Provenance: each value below was estimated by a machine-learned model emulating the named method, and none was calculated or measured. Some random noise has been added.

As for the C_Ge–Hf_Ge center in zinc-blende SiGe (an ordered alloy), the binding energy (energy released on pairing) for neutral pair from neutral constituents with surrogate hybrid DFT (HSE06) comes out at 0.6 eV.
Property: best-site segregation energy (interface minus semiconductor interior); system: one Ni atom in an interstitial position at the plane of contact between Nb$_3$Rh (relaxed from COD 1538197) and SiGe (110) (remark: an idealized interface); surrogate DFT (r2SCAN) value: -2.9 eV.
Next is the Te_O-Zr_Ge complex in rutile germanium dioxide, where surrogate hybrid DFT (HSE06) puts the association energy (neutral defects, positive means attraction) at about 0.11 eV.
Property: relaxed film-substrate work of separation; system: a film of TiAl (101) on BeAl$_2$O$_4$ (101) with 7.9 C atoms per square nanometre at the interface (remark: not checked against measurements); surrogate DFT (r2SCAN) value: about 1.0 J/m2.
Question: For TiN (001)/SrF$_2$ (110) with Al at a coverage of 1/4 ML between film and substrate (remark: not checked against measurements), what is the work of separation after relaxation in surrogate DFT (r2SCAN)? Answer: 0.3 J/m2.
The surrogate hybrid DFT (HSE06) binding energy (positive if they attract) (between neutral defects) for Cl on O's site next to Mg on Si's site in Si2N2O (Cmc21) is 5.7 eV.
For substitutional Sn on the Si site at the boundary between Si (110) and a film of Be (remark: an idealized interface), we find the surrogate DFT (r2SCAN) segregation energy (negative when the best interface site is more stable than a site inside the semiconductor) to be -0.5 eV.
As for interstitial H where ScGe meets Ge (111) (remark: an idealized interface), the best-site segregation energy with surrogate DFT (r2SCAN) comes out at -1.1 eV.
Within surrogate DFT (r2SCAN), the bulk-to-interface segregation energy for an extra Pd atom between lattice sites at the interface of Si (100) with an overlayer of Lu$_{0.8}$Ti$_{0.2}$O$_{1.6}$ (remark: an idealized interface; a learned potential made the glass) comes to -0.42 eV.
Using surrogate DFT (r2SCAN), we find that the interfacial segregation energy (energy at the preferred interface site, taking the semiconductor interior as zero) for substitutional Se on the Si site at the junction of V$_3$Si and Si (110) (remark: an idealized interface) is about -1.8 eV.
Evaluating the relaxed work of adhesion for the interface between Ni (001) and Pd-ended PdCoO$_2$ (0001) containing 5.2 atoms/nm² of O (remark: this method has passed no lab check, and failed one on pairs that react) with surrogate r2SCAN+rVV10 gives 3.4 J/m2.
Property: impurity-modified work of separation; system: Al$_2$SiO$_5$ (001) coated with Ru (0001), with 6.5e14 P atoms per square centimetre at the boundary (remark: not checked against measurements); surrogate DFT (r2SCAN) value: 0.5 J/m2.
Evaluating the relaxed work of separation for the Ru (0001)/PdCoO$_2$ (01$\bar{1}$2) junction incorporating a sheet density of 4.4e14 Cl atoms per cm² (remark: not checked against measurements) with surrogate DFT (r2SCAN) gives 0.2 J/m2.
